Output of a DFT surrogate for known or invented materials (not calculations).

ML-HSE06 + spin-orbit coupling predicts that the Zn0.375Hg0.625Te–Mg0.5Zn0.5Te heterointerface grown on CdTe(110) (remark: this method failed a lab check) has a VBO (Hg0.625Zn0.375Te relative to Zn0.5Mg0.5Te) of 0.60 eV.
ML-HSE06 + spin-orbit coupling predicts that Al0.5625Ga0.4375As0.1875Sb0.8125/In0.125Al0.375Ga0.5Sb on GaSb(001) (remark: this method failed a lab check) has a VBO (Al0.5625Ga0.4375As0.1875Sb0.8125 relative to In0.125Al0.375Ga0.5Sb) of -0.20 eV.
ML-HSE06 + spin-orbit coupling gives the Ge–Ge0.4375Si0.5625 heterointerface grown on Si0.09375Ge0.90625(001) (remark: this method failed a lab check) a VBO (Ge relative to Si0.5625Ge0.4375) of 0.36 eV.
ML-HSE06 + spin-orbit coupling predicts that the AlAs–AlSb0.1875As0.8125 heterointerface grown on InAs(110) (remark: this method failed a lab check) has a VBO (AlAs relative to AlAs0.8125Sb0.1875) of -0.17 eV.
ML-HSE06 + spin-orbit coupling gives the Al0.875Ga0.125As0.0625Sb0.9375–InP0.0625As0.9375 heterointerface grown on InAs0.0625P0.9375(001) (remark: this method failed a lab check) a VBO (Al0.875Ga0.125As0.0625Sb0.9375 relative to InAs0.9375P0.0625) of 0.36 eV.
ML-HSE06 + spin-orbit coupling gives the Ga0.4375In0.5625As–Ga0.4375In0.5625P heterointerface grown on InP(001) (remark: this method failed a lab check) a VBO (In0.5625Ga0.4375As relative to In0.5625Ga0.4375P) of 0.28 eV.
ML-HSE06 + spin-orbit coupling gives the Al0.625In0.375N–Ga0.4375Al0.5625N heterointerface grown on Al0.5Ga0.5N(0001) (remark: this method failed a lab check) a VBO (In0.375Al0.625N relative to Al0.5625Ga0.4375N) of 0.53 eV.
ML-HSE06 + spin-orbit coupling predicts that the In0.5625Al0.4375As0.9375P0.0625–In0.4375Al0.125Ga0.4375As heterointerface grown on InP(001) (remark: this method failed a lab check) has a VBO (In0.5625Al0.4375As0.9375P0.0625 relative to In0.4375Al0.125Ga0.4375As) of -0.20 eV.
ML-HSE06 + spin-orbit coupling predicts that the ZnSe0.3125S0.6875–Ga0.625Al0.375P heterointerface grown on GaAs(001) (remark: this method failed a lab check) has a VBO (ZnS0.6875Se0.3125 relative to Al0.375Ga0.625P) of -0.65 eV.
ML-HSE06 + spin-orbit coupling predicts that the Ga0.75In0.25As–In0.0625Al0.9375As0.4375Sb0.5625 heterointerface grown on GaAs(001) (remark: this method failed a lab check) has a VBO (In0.25Ga0.75As relative to In0.0625Al0.9375As0.4375Sb0.5625) of -0.26 eV.
ML-HSE06 + spin-orbit coupling gives the In0.25Al0.75As0.4375P0.5625–Al0.5625Ga0.4375As0.375Sb0.625 heterointerface grown on GaAs(001) (remark: this method failed a lab check) a VBO (In0.25Al0.75As0.4375P0.5625 relative to Al0.5625Ga0.4375As0.375Sb0.625) of -1.22 eV.
ML-HSE06 + spin-orbit coupling gives the In0.1875Al0.375Ga0.4375As–GaAs heterointerface grown on InP(001) (remark: this method failed a lab check) a VBO (In0.1875Al0.375Ga0.4375As relative to GaAs) of -0.27 eV.
ML-HSE06 + spin-orbit coupling gives the Ga0.625In0.375As–In0.75Ga0.25As0.3125P0.6875 heterointerface grown on In0.25Ga0.75As(110) (remark: this method failed a lab check) a VBO (In0.375Ga0.625As relative to In0.75Ga0.25As0.3125P0.6875) of 0.27 eV.
ML-HSE06 + spin-orbit coupling predicts that the AlP0.125As0.875–In0.1875Al0.8125As0.625Sb0.375 heterointerface grown on In0.25Ga0.75As(110) (remark: this method failed a lab check) has a VBO (AlAs0.875P0.125 relative to In0.1875Al0.8125As0.625Sb0.375) of -0.73 eV.
ML-HSE06 + spin-orbit coupling gives the In0.1875Al0.3125Ga0.5As–Ga0.4375In0.5625As heterointerface grown on AlAs0.75Sb0.25(001) (remark: this method failed a lab check) a VBO (In0.1875Al0.3125Ga0.5As relative to In0.5625Ga0.4375As) of -0.21 eV.
ML-HSE06 + spin-orbit coupling gives the InAs–CdSe heterointerface grown on InP(110) (remark: this method failed a lab check) a VBO (InAs relative to CdSe) of 0.87 eV.
ML-HSE06 + spin-orbit coupling predicts that InP/In0.6875Al0.3125As on GaSb(001) (remark: this method failed a lab check) has a VBO (InP relative to In0.6875Al0.3125As) of -0.18 eV.
ML-HSE06 + spin-orbit coupling predicts that In0.1875Al0.8125As0.5625Sb0.4375/InAs on GaAs(110) (remark: this method failed a lab check) has a VBO (In0.1875Al0.8125As0.5625Sb0.4375 relative to InAs) of -0.06 eV.
ML-HSE06 + spin-orbit coupling gives the Ge–Ga0.125In0.875P heterointerface grown on InAs(001) (remark: this method failed a lab check) a VBO (Ge relative to In0.875Ga0.125P) of 0.93 eV.
ML-HSE06 + spin-orbit coupling gives the GaSb0.625As0.375–InP heterointerface grown on InAs0.3125P0.6875(001) (remark: this method failed a lab check) a VBO (GaAs0.375Sb0.625 relative to InP) of 0.85 eV.
ML-HSE06 + spin-orbit coupling predicts that the Al0.5Ga0.5As0.625Sb0.375–Zn0.5625Cd0.3125Mg0.125S0.3125Se0.6875 heterointerface grown on ZnTe(001) (remark: this method failed a lab check) has a VBO (Al0.5Ga0.5As0.625Sb0.375 relative to Zn0.5625Cd0.3125Mg0.125S0.3125Se0.6875) of 1.14 eV.
ML-HSE06 + spin-orbit coupling predicts that the AlSb0.5As0.5–GaSb0.5625As0.4375 heterointerface grown on InP(001) (remark: this method failed a lab check) has a VBO (AlAs0.5Sb0.5 relative to GaAs0.4375Sb0.5625) of -0.53 eV.
ML-HSE06 + spin-orbit coupling gives the AlP–Ge0.875Si0.125 heterointerface grown on GaP(001) (remark: this method failed a lab check) a VBO (AlP relative to Si0.125Ge0.875) of -1.82 eV.
ML-HSE06 + spin-orbit coupling predicts that the AlAs0.25P0.4375Sb0.3125–In0.625Al0.25Ga0.125As0.75Sb0.25 heterointerface grown on InP(001) (remark: this method failed a lab check) has a VBO (AlAs0.25P0.4375Sb0.3125 relative to In0.625Al0.25Ga0.125As0.75Sb0.25) of -0.41 eV.